Surrogate-model predictions

Q: What does ML-predicted HSE give for the As–Ta complex (As_Hf–Ta_Hf) in monoclinic HfO2 (P21/c)?
A: The binding energy (positive if they attract) (Fermi level at the conduction band's bottom) is -0.11 eV.

Q: What does ML-HSE give for the Ca–W complex (Ca_Hf–W_Hf) in ZrHfO4 (Pc) (alloy in an ordered configuration)?
A: The binding energy (positive if they attract) (Fermi level at the host's own trapped hole's level) is 0.33 eV.

Task: estimate the ML-predicted HSE result for Sn on Al's site next to interstitial Mn in alpha-Al2O3 (R-3c).
Answer: binding energy (positive if they attract) (Sn_Al(+1) + Mn_i(+3) → Sn_Al–Mn_i(+4)) -1.34 eV

Task: estimate the ML-estimated HSE result for the P–Se complex (P_N–Se_N) in GaN.
Answer: binding energy (positive if they attract) (between neutral defects) -0.02 eV

Task: estimate the ML-predicted HSE result for the Hf–Nb complex (Hf_Si–Nb_Si) in low quartz (SiO2).
Answer: binding energy (positive if they attract) (Hf_Si(0) + Nb_Si(0) → Hf_Si–Nb_Si(0)) 0.23 eV

Q: What does estimated HSE give for interstitial K next to interstitial Mn in diamond cubic Si (Fd-3m)?
A: The binding energy (positive if they attract) (between neutral defects) is 0.39 eV.

Task: estimate the estimated HSE result for the Cl–La complex (Cl_N–La_Al) in AlN.
Answer: binding energy (positive if they attract) (Cl_N(+2) + La_Al(0) → Cl_N–La_Al(+2)) 0.4 eV

Q: What does ML-HSE give for Be on Ga's site next to Na on Ga's site in β-Ga2O3 (C2/m)?
A: The binding energy (positive if they attract) (Fermi level at mid-gap) is -0.38 eV.